Estimates, from a fitted model

Columns: ML-estimated shear modulus [GPa]; ML-estimated Debye temperature [K]; ML-estimated average volume per atom [Å³ per atom]
In$_{2}$CF$_{2}$ 18 225 17.04
Fe$_{3}$Tl$_{3}$Pr$_{2}$Se$_{9}$ 17 171 26.4
Al2Pd 43 356 16.73
MgCo$_{3}$C$_{2}$ (P6$_{3}$/mmc) 90 525 9.87
CsSb$_{4}$N$_{7}$ 30 262 17.91
CdCs$_{6}$O$_{4}$ 9 132 28.1
TiZnSb$_{2}$Pd$_{2}$ 38 260 19.41
LaAs$_{2}$Ir 47 271 20.8
B$_{0.994}$Ta$_{0.6}$Ti$_{0.4}$ 210 650 10.90
RuLa$_{6}$SrO$_{12}$ 54 378 15.56
CEu 28 237 20.7
SbIO4 28 260 15.42
ScAl5Co 78 599 16.11
VGe2 110 492 14.89
V3Ge0.9Ga0.1 67 478 13.66
CuGeF$_{6}$ 24 328 12.22
ZnBa$_{2}$F$_{6}$ 30 306 15.22
SnCd$_{2}$ (Fm-3m) 16 173 25.6
RuTa$_{3}$ 110 320 16.78
Ni$_{2}$ZnLu$_{2}$Te 40 235 19.17
AlSiZn 37 380 16.72
AlCo$_{2}$B$_{2}$ 120 684 9.02
Mn$_{2}$Gd$_{2}$O$_{7}$ 100 526 11.33
Re$_{2}$MnCa$_{2}$O$_{10}$ 34 330 13.17